# Neural-network predictions for possibly hypothetical materials

## Ti3Fe/a-ZrO2 interface, with 4.5 O/nm² at the interface
ML-DFT-r2SCAN results
remark: a learned potential made the glass; this method failed a lab check
eWF: 3.65 eV

## LuPt/a-SiO2 interface
ML-DFT-r2SCAN results
remark: a learned potential made the glass; this method failed a lab check
eWF: 3.51 eV

## crystalline Zr3NbN4/a-ZrO2 interface, with 2 O/nm² at the interface
ML-DFT-r2SCAN results
remark: a learned potential made the glass; this method failed a lab check
eWF: 3.75 eV

## crystalline AlTi on amorphous SiO2
ML-DFT-r2SCAN results
remark: a learned potential made the glass; this method failed a lab check
eWF: 3.93 eV

## Pt3Pd/a-HfSiO4 interface
ML-DFT-r2SCAN results
remark: a learned potential made the glass; this method failed a lab check
eWF: 5.38 eV

## TaMg/a-HfSiO4 interface
ML-DFT-r2SCAN results
remark: a learned potential made the glass; this method failed a lab check
eWF: 3.71 eV

## NbSn/a-SiO2 interface
ML-DFT-r2SCAN results
remark: a learned potential made the glass; this method failed a lab check
eWF: 4.45 eV

## ScPt/a-Al2O3 interface
ML-DFT-r2SCAN results
remark: a learned potential made the glass; this method failed a lab check
eWF: 3.70 eV

## crystalline Pt3Hf/a-HfO2 interface
ML-DFT-r2SCAN results
remark: a learned potential made the glass; this method failed a lab check
eWF: 4.50 eV

## Nb3Cu/a-HfO2 interface, with 4.5 O/nm² at the interface
ML-DFT-r2SCAN results
remark: a learned potential made the glass; this method failed a lab check
eWF: 4.10 eV

## Be3Ru on amorphous ZrO2
ML-DFT-r2SCAN results
remark: a learned potential made the glass; this method failed a lab check
eWF: 3.76 eV

## crystalline Nb3V on amorphous ZrO2
ML-DFT-r2SCAN results
remark: a learned potential made the glass; this method failed a lab check
eWF: 3.65 eV